Machine-learning estimates for known or invented materials (not calculations):

ML-r2SCAN+rVV10 predicts that (BaO)0.566(Al2O3)0.258(HfO2)0.176 glass (remark: a learned potential made the glass) has a ⟨CN_cation⟩ of 5.52. ML-r2SCAN+rVV10 gives the TaN(10-10) [P-6m2]/Cs2O(0001) [R-3m] interface an interfacial dipole shift of 3.57 eV. ML-r2SCAN+U shifted to the HSE06 gap predicts that Ni6V2Mo2O17 [R32] has a predicted onset–gap separation (E_onset − E_gap) of 0.093 eV. ML-DFT-PBEsol predicts that Ba2Be4Tl2TeI7O6 [P63mc] has an E of 32.8 GPa.